According to ML-r2SCAN meta-GGA, Sr2SnO4 [Cmmm] has a vibrational free energy (600 K) of -78 meV/atom. At the ML-r2SCAN meta-GGA level, Ra2LaVO6 [P21/c] shows a r2SCAN gap without the coupling of 2.13 eV.